Estimates from a network trained on simulations for materials that may not exist:

formula & space group & system & theory & remark & result \\
\hline
La2CuB4O10 & P21/c & - & ML-r²SCAN and HSE06 & - & high-frequency relative permittivity 3.54 \\
Ca3PN (100) [Pm-3m] with a CsPbBr3 (100) [Pm-3m] overlayer & - & - & ML-r²SCAN+rVV10 & this method failed a lab check & work of separation 1.12 J/m2 \\
RbTmS2 (10-14) [R-3m] deposited on MgF2 (100) [P42/mnm] & - & - & ML-r²SCAN+rVV10 with HSE06 band edges & 4f levels left out & VBO (RbTmS2 − MgF2) 5.56 eV \\
TiCu3Zn intermetallic & Cmcm & - & ML-r²SCAN+rVV10 & - & predicted band gap E_g 0.00 eV \\
Pt3Ga/GaN (10-10) interface & - & - & ML-r²SCAN with HSE06 band edges & this method failed a lab check & n-type Schottky barrier 1.31 eV \\
MgMnPd6 intermetallic & P4/mmm & (001) surface & ML-r2SCAN & - & work function φ 4.55 eV \\
ZnSr3(SiO3)4 & R32 & N on O's site & ML-r²SCAN with HSE06 band edges & further charges may be stable & (0/−) CTL above the VBM 2.30 eV \\
Cu4Ag4GeSb4 & P-6m2 & - & ML-r2SCAN & - & E_form 0.13 eV per atom \\
BaSrIn2O5 (barium strontium indium oxide) & P-1 & - & ML-r2SCAN & - & high-frequency relative permittivity 4.09 \\
largely disordered Sc3Ni on amorphous HfSiO4 & - & - & ML-r2SCAN & a learned potential made the glass & unrelaxed W_sep 3.71 J/m2 \\
amorphous Sc35C48H17 (at.%, 1.769 g/cc) & - & - & ML-r²SCAN+rVV10 & a learned potential made the glass & elastic modulus 102 GPa \\
KMn8O16 (potassium manganese oxide) & P1 & (001) surface, from the bulk band edges & ML-HSE06 & - & ionization potential 5.90 eV \\